Machine-learning estimates, not calculations

[estimated r2SCAN+rVV10] Hf2N2S(01-11)/NaN3(01-12): W_sep = 0.7 J m⁻²
[estimated r2SCAN+rVV10] NdB6(111)/monoclinic MoO2(10-1): W_sep = 1.82 J m⁻²
[estimated r2SCAN+rVV10] ZrH2(101)/polar orthorhombic ZrO2(100) (remark: this method failed a lab check: work of separation): W_sep = 1.56 J m⁻²
[estimated r2SCAN+rVV10] V(110)/NbIr(100): W_sep = 5.74 J m⁻²
[estimated r2SCAN+rVV10] BaAg5(10-10)/LiNbO3(11-20) (remark: this method failed a lab check: work of separation): W_sep = 1.08 J m⁻²
[estimated r2SCAN+rVV10] Pm-3m HoHg(110) on R-3m RbTbSe2(10-14) (remark: this method failed a lab check: work of separation): W_sep = 1.04 J m⁻²
[estimated r2SCAN+rVV10] ScGe(111)/AgGaS2(103) (remark: this method failed a lab check: work of separation): W_sep = 1.53 J m⁻²
[estimated r2SCAN+rVV10] ZnCl2(010)/CuScS2(11-20): W_sep = 1.06 J m⁻²
[estimated r2SCAN+rVV10] ThN(100)/LaPd3(100): W_sep = 3.01 J m⁻²
[estimated r2SCAN+rVV10] NiSb2(101)/AlSb(110) (remark: this method failed a lab check: work of separation): W_sep = 1.07 J m⁻²
[estimated r2SCAN+rVV10] TiGa3(001)/tetragonal YSi2(101): W_sep = 2.28 J m⁻²
[estimated r2SCAN+rVV10] Zr3GeO8(001)/monoclinic HfZrO4(001) [ferroelectric hafnia (100)]: W_sep = 3.43 J m⁻²
[estimated r2SCAN+rVV10] Pd(001) on a Ca-terminated CaZrO3(010) (orthorhombic perovskite type) substrate (remark: this method failed a lab check: a work of adhesion's change between two substrates): W_sep = 1.34 J m⁻²
[estimated r2SCAN+rVV10] NaH(100)/LiC(101): W_sep = 0.46 J m⁻²
[estimated r2SCAN+rVV10] Tb2O2Te(101)/TiO2(110) [P4_2/mnm]: W_sep = 1.24 J m⁻²
[estimated r2SCAN+rVV10] I4/mcm Ta2B(001) on Fm-3m HfN(100): W_sep = 2.94 J m⁻²